Crystal  Symmetry  System  Functional  Remark  Result
Al₄TiO₈  No. 12  substitutional N impurity at the O site  ML-r2SCAN with HSE06 band edges  further charges may be stable  transition level above valence band (0/-1) 1.91 eV
monoclinic NdPO₄  -  -  ML-r²SCAN  -  mean linear thermal expansion at 300 K 7.8 ppm/K
SrAl₄O₇(110)/Ba₂OTe(001) junction  -  -  ML-r2SCAN+rVV10 with HSE06 band edges  -  valence offset (film less substrate) -2.35 eV
a-In₀.₅₆Se₀.₄₄  -  -  ML-r2SCAN+rVV10  a learned potential made the glass  Young's modulus 36.9 GPa
Sc₁₆OsZn₇Sb₃₂  No. 121  -  ML-r2SCAN+rVV10  -  bulk modulus 70 GPa
YAl₈In₃  No. 160  -  ML-r²SCAN  -  plasma frequency 6.00 eV
Gd₂Co₂GaC  No. 71  -  ML-r²SCAN  -  plasma frequency 2.42 eV
CuAl2O4  P-3m1  -  ML-r²SCAN  -  predicted band gap 0.34 eV
VPd₂ deposited on AlGaSb₂(001)  -  -  ML-r2SCAN with HSE06 band edges  this method failed a lab check  electron barrier 0.54 eV
BaMg₂As₂(101̄1)/RuS₂(100) junction, coincidence cell 2  -  -  ML-r2SCAN+rVV10 with HSE06 band edges  -  valence offset (film less substrate) 0.96 eV
amorphous As38Sb16Se29Te17  -  -  ML-r2SCAN+D3  a learned potential made the glass  predicted gap without tail states 1.30 eV
SrP2  P21/c  N on P's site  ML-r2SCAN with HSE06 band edges  further charges may be stable  transition level above valence band (+1/0) 0.08 eV
amorphous AlYO₃ gate dielectric on Ga₂AsP  -  -  ML-r2SCAN with hybrid band edges  a learned potential made the glass; this method failed a lab check  electron barrier 1.72 eV
(041)-oriented Fr₂Gd₂O₄ surface  No. 55  from the bulk band edges  ML-HSE06  -  ionization potential 4.24 eV
Sr₃P₄(010)/Cu(110), coincidence cell 4  -  -  ML-r2SCAN+rVV10  this method failed a lab check  work of separation 1.63 J/m²
W  -  dilute In impurity  ML-r²SCAN  -  heat of solution from its element 1.98 eV
TlBSe₃  No. 14  missing Tl atom  ML-r2SCAN+rVV10 with HSE06 band edges  further charges may be stable  transition level above valence band (0/-1) 0.18 eV
amorphous strontium germanium oxynitride (Sr₀.₇₃Ge₀.₂₇O₀.₇₁₆N₀.₃₆₉)  -  -  ML-r²SCAN  a learned potential made the glass  formation energy -2.05 eV/atom
Zr₄InC₂Te  No. 187  -  ML-r²SCAN  -  plasma frequency 3.25 eV
Gd₂ZrO₅  No. 62  -  ML-r²SCAN  without LO-TO splitting  top optical phonon 711 cm⁻¹
(101̄4)-oriented LaScN₂ surface  No. 166  -  ML-r²SCAN  -  ionization potential 2.90 eV
1L ZrS₂ on a Ni(111) electrode  -  -  ML-r2SCAN+rVV10  -  unrelaxed work of separation 1.60 J/m²
(021)-oriented Hf₃Cr₂Al₆ surface  No. 59  -  ML-r²SCAN  -  surface energy 1.91 J/m²
Ir  No. 225  dilute As impurity  ML-r²SCAN  -  heat of solution from its element 1.61 eV
Mg2GeTe4  P-42m  (101) surface  ML-r2SCAN+rVV10  -  surface energy 0.42 J/m²
KOsBeH7  P1  (001) surface, from the bulk band edges  ML-HSE06  -  ionization potential 6.46 eV
Ba0.5Pb0.5TiO3/AgTaO3 on BiSc0.75In0.25O3(001)  -  -  an ML model of a dielectric-dependent hybrid with spin–orbit coupling  this method failed a lab check  hole barrier from the first layer into the second 0.22 eV
β-Al₀.₅In₀.₂₅Ga₁.₂₅O₃/β-AlₓIn₁₋ₓGaO₃ (x = 0.75) heterostructure (substrate: β-Al₁.₂₅Ga₀.₇₅O₃(001))  -  -  an ML model of a dielectric-dependent hybrid with spin–orbit coupling  this method failed a lab check  hole barrier from the first layer into the second 0.10 eV
(010)-oriented SrLi₃Ga₂GeAu₆ surface  No. 63  -  ML-RPBE  -  adsorption energy of N by RPBE 1.21 eV
1L SnS on an AuIn₂(111) electrode  -  -  ML-r2SCAN+rVV10  -  unrelaxed work of separation 0.59 J/m²
Sc4PtCd3  P4/mmm  (001) surface  ML-r²SCAN  -  surface energy 1.30 J/m²
LiMn2O4  P63mc  at 300 K  ML-r²SCAN  -  isotopically pure lattice thermal conductivity 15.5 W/(m K)